| formula | space group | method | remark | result |
|---|---|---|---|---|
| NaY6As2Te3 | C2/m | ML-r2SCAN+rVV10 | - | figure of merit ρ0λ 34 ×10⁻¹⁶ Ω m² |
| Ir9Mo8Co3N4 | P4_2/mcm | ML-r²SCAN | - | largest sphere-integrated spin magnetic moment 1.8 Bohr magnetons |
| LaTeF | P-4c2 | ML-r²SCAN | - | effective mass of holes in the a–b plane 0.6 mₑ |
| Zn2HoSi2 (101) surface | P4/nmm | ML-r²SCAN | - | azimuthally averaged tensile surface stress 1.7 N/m |
| ordered Ta0.625Nb0.375 | P4/mmm | ML-r²SCAN | - | ε2^inter(3 eV) 17 |
| GaPt2 | P6_3/mmc | ML-r²SCAN | - | solar absorptance of an opaque sample 41 % |
| ZrNiCl6 | P-31m | ML-r2SCAN+U+rVV10 shifted to the HSE06 gap | - | refractive index along the c axis at 589 nm 2.0 |
| Au2MnGa3Sn4 | P-4m2 | ML-r²SCAN | - | ε′(633 nm) -21 |
| Li6Ti3Al4Ge2 | P1 | ML-r²SCAN | - | mass per unit volume 3.1 g/cm3 |
| AuPb2 deposited on SiGe(110) | - | ML-r2SCAN with HSE06 band edges | this method failed a lab check | Schottky barrier to the valence band 0.2 eV |
| KPO4 | Pnma | ML-r2SCAN+SOC | - | conduction-electron spin splitting 0 meV |
| Rh2SrGe2 | I4/mmm | ML-r²SCAN | - | lowest Drude plasma frequency 3.6 eV |
| Zn2MgRb2Se4 | C2/m | ML-r2SCAN+rVV10 | - | phonon free energy Fph(600 K) -208 meV per atom |
| orthorhombic Sb2S3(100) on a monoclinic LaTaO4(100) substrate | - | ML-r2SCAN+rVV10 | - | interfacial dipole energy 0.9 eV |
| SnCo4Se8 | F-43m | ML-r²SCAN | - | maximum thickness-shear-mode (TSM) coupling coefficient k² 0 % |
| Mo4Ta5Pt | P4/mmm | ML-r²SCAN | - | 33 component of the elastic stiffness tensor in Voigt notation 383 GPa |